Output of a DFT surrogate for possibly hypothetical materials (not first-principles results).

When YNi2(111) on top of SrAu2O4(100) is calculated with ML-r2SCAN+rVV10, the interfacial dipole shift is -2.00 eV. We ran ML-r2SCAN+rVV10 on magnesium germanium nitride (010) on top of gadolinium niobate (110) and found that its interfacial dipole shift is 1.65 eV.